Estimates, from a fitted model

compound | ML-estimated energy of formation [eV/atom]
Co3 Na2: 0.17
Tl2Cr3PdCl13: -1.2
As1 Mn1 Nd1 O12 Re2: -2.1
As8 Pd11: -0.42
Mn4Ge11: -0.05
Li1 N1 Sr1: -0.60
H2 O9 Sn4 (space group P-3c1): -1.8
Au41 Sc13: -0.63
S1.71Se0.19Ru: -0.68
Hg1 Zr2: -0.24
Nb2 Te3: -0.55
Br1 O3 V1: -1.5
S1 Sc12: -0.41
Rb6LaSn4F25: -3.1
Cu16.42Ge2Si2: -0.05
Gd1 H1: -0.61
BaCa(SiO3)2: -3.4
Ti3Zn: -0.15
Ni2Sn: -0.23
Cu1 Ge1 S1 (space group Pca21): -0.26
SrCe0.91Y0.09O2.975: -3.5
Br1 Fe1 O1: -1.3
P3 Sr1: -0.73
Co6.3Mo6.7 (space group R-3m): -0.03
Sb1.96As0.04Te3 (space group R-3m): -0.12
La2 Rh1 Zr6: -0.27
In1.4B0.6: 0.09
CeC: -0.47
Be3 Ce1 Cu5 Ge5: -0.29
H2 N1 O3 Rb1 (space group P21/c): -0.9
Hg1 Ni2: 0.06
Cu2 P3: -0.17